The following values are all machine-learning estimates of the named functional's results, rather than calculations or measurements. Some random noise has been added.

With exchange and correlation described by estimated r2SCAN+rVV10, the work of separation (relaxed, with the impurity staying on whichever surface gives the lower energy) for an interface holding 8.2 atoms/nm² of S between Pb(111) and Ta-ended 211 MAX-type Ta2AlC(0001) (remark: this method has passed no lab check, and failed one on pairs that react) is 0.48 J/m².
For reference, the estimated r2SCAN segregation energy (dopant energy at the best interface site minus that inside the semiconductor) for the Zn_i defect at the interface between Pt2Si (ThH2 type) and Si(111) (remark: an idealized interface) is -2.2 eV.
[estimated HSE06] The total binding energy (energy released on assembling the neutral cluster from isolated neutral defects) for a monovacancy with one Be and one Zn substituted in its first shell in silicon is 3.64 eV.
Result for a single Fe atom replacing Si in the first coordination shell of Se at a site normally held by Ge in SiGe, ordered as zinc blende (the real alloy is random) (remark: all defects neutral), estimated HSE06 level, pair binding energy: 2.2 eV.
